Surrogate-model predictions

Al2O3 (R-3c), Sr migration by the vacancy mechanism, corundum, on Al's site, paired with a vacancy of Al, charge -4 by surrogate r2SCAN → migration barrier 2.69 eV
monoclinic hafnia, hafnium-site manganese complexed with oxygen-site carbon by surrogate HSE06 → binding energy of the complex (neutral pair from neutral constituents, energy released on pairing) 3.71 eV
4H-silicon carbide, chromium interstitial defect complexed with carbon-site palladium by ML-predicted HSE06 (remark: shallow levels aren't counted) → transition level ε(2+/3+) measured from the VBM 0.01 eV
ZnO (P63mc), P migration by the vacancy mechanism, wurtzite, on Zn's site, paired with a vacancy of Zn, charge +1 by ML-r2SCAN → migration barrier 2.93 eV
diamond cubic silicon, silicon self-interstitial complexed with a nickel interstitial defect by ML-predicted HSE06 (remark: shallow levels aren't counted) → transition level ε(1-/0) measured from the VBM 1.04 eV
bixbyite indium(III) oxide, lithium interstitial defect complexed with indium-site hafnium by estimated HSE06 → binding energy of the complex (Fermi energy at mid-gap, energy released on pairing) -0.34 eV
rhombohedral yttrium oxyfluoride (R-3m), diffusion of interstitial vanadium, q = 0 by estimated r2SCAN → migration barrier 2 eV
cubic magnesia (Fm-3m), copper interstitial defect complexed with a magnesium vacancy defect by estimated HSE06 → binding energy of the complex (Vac(Mg)^{2-} + Cu(i)^{2+} → (Vac(Mg)–Cu(i))^{0}, energy released on pairing) 3.52 eV
rutile titania (P4_2/mnm), titanium-site lutetium complexed with titanium-site boron by ML-HSE06 → binding energy of the complex (neutral pair from neutral constituents, energy released on pairing) 0.98 eV
wurtzite gallium(III) nitride, gallium-site hafnium complexed with nitrogen-site chlorine by ML-predicted HSE06 (remark: shallow levels aren't counted) → transition level ε(1+/3+) measured from the VBM 2.39 eV
monoclinic HZO (Pc), hafnium-site indium complexed with oxygen-site fluorine, an ordered alloy by ML-predicted HSE06 (remark: shallow levels aren't counted) → transition level ε(0/1+) measured from the VBM 0.44 eV
rock-salt titanium monocarbide (Fm-3m), copper–vacancy pair moving on the carbon sublattice by ML-predicted r2SCAN → migration barrier 4.54 eV
alpha-quartz silicon dioxide, sodium interstitial defect complexed with a lithium interstitial defect by ML-predicted HSE06 (remark: shallow levels aren't counted) → transition level ε(0/2+) measured from the VBM 5.12 eV
wurtzite AlN (P63mc), P on Al's site next to Zr on Al's site by surrogate HSE06 → binding energy of the complex (P(Al)^{0} + Zr(Al)^{1+} → (P(Al)–Zr(Al))^{1+}, energy released on pairing) 0.91 eV
rutile germania (P4_2/mnm), bromine–vacancy pair moving on the oxygen sublattice, q = +1 by estimated r2SCAN → migration barrier 3.63 eV
sinoite (disilicon dinitride oxide), copper interstitial defect complexed with oxygen-site fluorine by estimated HSE06 (remark: shallow levels aren't counted) → transition level ε(0/2+) measured from the VBM 2.54 eV
cubic calcium fluoride (Fm-3m), calcium-site copper complexed with calcium-site carbon by ML-estimated HSE06 → binding energy of the complex (C(Ca)^{2-} + Cu(Ca)^{1-} → (C(Ca)–Cu(Ca))^{3-}, energy released on pairing) 0.63 eV
β-Ga2O3 (C2/m), Ca on Ga's site next to Cu on Ga's site by ML-HSE06 (remark: shallow levels aren't counted) → transition level ε(0/1+) measured from the VBM 0.59 eV
wurtzite beryllia, oxygen-site nitrogen complexed with beryllium-site boron by ML-predicted HSE06 (remark: shallow levels aren't counted) → transition level ε(4-/2-) measured from the VBM 8.92 eV
zinc-blende gallium(III) phosphide (F-43m), diffusion of interstitial ruthenium, q = +1 by estimated r2SCAN → migration barrier 0.82 eV
monoclinic IGZO (P2/m), indium-site zirconium complexed with zinc-site lanthanum, an ordered alloy by ML-predicted HSE06 → binding energy of the complex (Fermi energy at the valence band edge, energy released on pairing) -0.1 eV
bulk 2H-tungsten diselenide (P6_3/mmc), diffusion of interstitial iron, q = +3 by surrogate HSE06 → migration barrier 1.1 eV
zircon-type hafnium orthosilicate, silicon-site sodium complexed with silicon-site silver by ML-predicted HSE06 (remark: shallow levels aren't counted) → transition level ε(2-/1-) measured from the VBM 1.83 eV
C-type yttria, oxygen vacancy defect complexed with yttrium-site lithium by ML-HSE06 → binding energy of the complex (Li(Y)^{1-} + Vac(O)^{2+} → (Li(Y)–Vac(O))^{1+}, energy released on pairing) 1.7 eV